# Approximate values from a learned model for real and hypothetical materials (not first-principles results)

We ran ML-r2SCAN on GdSc₃O₆ in P2₁/c and found that its E_form is -3.78 eV per atom.